Approximate values from a learned model for materials that may not exist.

ML-DFT-r2SCAN run on CaBeSi2As4(312) surface in I-4 finished: surface formation energy = 0.57 J/m2